ML-r2SCAN meta-GGA predicts that GaSnSbO6 [Cmmm, #65] has a formation energy of -1.82 eV per atom.
ML-r2SCAN meta-GGA gives hafnium ruthenium arsenide (HfRu6As4) [P-6m2, #187] a shear modulus of 91 GPa.
an ML model of a learned potential gives non-crystalline Ge31As65Te4 (at.%) a density of 4.80 g/cm³.
ML-r2SCAN meta-GGA predicts that La3Hf2Si2BiO14 [P2, #3] has a predicted band gap of 4.18 eV.
ML-r2SCAN+rVV10 gives a (102) slab of ordered P2Se1.5S1.5 [Pmc21, #26] a surface energy of 0.22 J/m².
ML-r2SCAN with HSE06's shift predicts that non-crystalline TeO2–Sc2O3–ZrO2 (65.5 mol% TeO2, 21.2 mol% Sc2O3, 13.3 mol% ZrO2) (remark: a learned potential made the glass; this method failed a lab check) has a predicted Tauc gap of 3.84 eV.
ML-r2SCAN and r2SCAN+rVV10 predicts that Mg4GeSe6 [Cmce] has an electronic permittivity of 6.36.
ML-r2SCAN with HSE06 band edges gives TiAl3 on top of ZnS(001) (remark: this method failed a lab check) an electron barrier of 0.92 eV.
ML-r2SCAN meta-GGA predicts that non-crystalline Si0.57Zr0.43O1.36N0.43 (remark: a learned potential made the glass) has a static dielectric constant of 11.8.
ML-r2SCAN meta-GGA predicts that Hf4NiSiP2 [Pm, #6] has a bulk modulus of 168 GPa.
ML-r2SCAN meta-GGA gives the MgRu/amorphous Al2O3 interface, with 7 interfacial O atoms per nm² (remark: a learned potential made the glass; this method failed a lab check) an effective work function of 3.74 eV.
ML-r2SCAN+rVV10 gives C11H11BrO2S [P-1, #2] a mean electron effective mass of 5.8 electron masses.